Machine-learning estimates, not calculations

crystal & theory & remark & result \\
\hline
ScPt$_{3}$(111) (Pm-3m)/palladium(110) (Fm-3m) & ML-predicted r2SCAN+rVV10 & - & work of interfacial separation 3.47 J/m2 \\
R-3m PdCoO2(01-15) on Pm-3m ScPd3(111) & ML-predicted r2SCAN+rVV10 & - & work of interfacial separation 2.72 J/m2 \\
tin(110) (I4$_{1}$/amd)/LaAsTe(100) (Pnma) & ML-predicted r2SCAN+rVV10 & this method failed a lab check: work of separation & work of interfacial separation 1.06 J/m2 \\
scandium(0001)/tungsten carbide-structured molybdenum monocarbide (10−10) & ML-predicted r2SCAN+rVV10 & this method has passed no lab check, and failed one on pairs that react & work of separation (WoS) 5.33 J/m2 \\
LaRh(010) (Cmcm)/diplatinum silicide (101) (I4/mmm) & ML-predicted r2SCAN+rVV10 & - & work of interfacial separation 2.51 J/m2 \\
zirconia(001) (P4$_{2}$/nmc)/ferric oxide (0001) (R-3c) & ML-predicted r2SCAN+rVV10 & - & work of interfacial separation 1.22 J/m2 \\
KInTe$_{2}$(211) (I4/mcm)/barium nickelate (10-10) (P6$_{3}$/mmc) & ML-predicted r2SCAN+rVV10 & - & work of interfacial separation 0.48 J/m2 \\
zinc oxide (0001)A (P6$_{3}$mc)/NaScO$_{2}$(0001) (R-3m) & ML-predicted r2SCAN+rVV10 & - & work of interfacial separation 1.58 J/m2 \\
Zr$_{3}$O(10-11) (R-3c)/nickel ditelluride (0001) (P-3m1) & ML-predicted r2SCAN+rVV10 & - & work of interfacial separation 2.44 J/m2 \\
molybdenum diselenide (0001) (P6$_{3}$/mmc)/ceria(111) (Fm-3m) & ML-predicted r2SCAN+rVV10 & - & work of interfacial separation 0.4 J/m2 \\
Y$_{4}$C$_{5}$(100) (Pbam)/tungsten(111) (Pm-3n) & ML-predicted r2SCAN+rVV10 & - & work of interfacial separation 2.76 J/m2 \\
Pnma LaYO3(001) on Immm RbO(001) & ML-predicted r2SCAN+rVV10 & - & work of interfacial separation 0.3 J/m2 \\
aluminum(001)/FeB-structured titanium monosilicide (210) & ML-predicted r2SCAN+rVV10 & this method has passed no lab check, and failed one on pairs that react & work of separation (WoS) 2.16 J/m2 \\
Cmcm Pd3Te2(110) on R-3m B6As(01-12) & ML-predicted r2SCAN+rVV10 & this method failed a lab check: work of separation & work of interfacial separation 2.14 J/m2 \\
platinum(001)/CrB-structured vanadium monoboride (101) & ML-predicted r2SCAN+rVV10 & this method has passed no lab check, and failed one on pairs that react & work of separation (WoS) 4.87 J/m2 \\
Zr$_{3}$AlN(001) (Cmcm)/InGaAs$_{2}$(112) (P-4m2) [zincblende (110)] & ML-predicted r2SCAN+rVV10 & this method failed a lab check: work of separation & work of interfacial separation 2.03 J/m2 \\